Output of a DFT surrogate (not calculations):

With ML-r²SCAN+rVV10, averaged at 300 K, we obtain for SnGe2O6 (space group P42/mnm, No. 136) an average hole effective mass of 1.45 m₀.
With ML-DFT (r2SCAN), we obtain for Ho2ScAlGe2O10 (space group Pca21, No. 29) a hole effective mass m_p* of 5.1 m₀.
With ML-r²SCAN+U, we obtain for Li3Be2Nb3W3O20 (space group Pmma, No. 51) a hole effective mass m_p* of 3.9 m₀.
Calculations on K2SbBr5 (space group C2, No. 5) with ML-r²SCAN+rVV10 yield a hole effective mass m_p* of 1.25 m₀.